At room temperature, Ba9Zn3Ge3W4O30 has an ML-estimated volume per atom of 13.5 Å³. The ML-estimated bandgap of Ba1.95Pb0.05YNbO6 (room temperature) is 2.99 electron volts.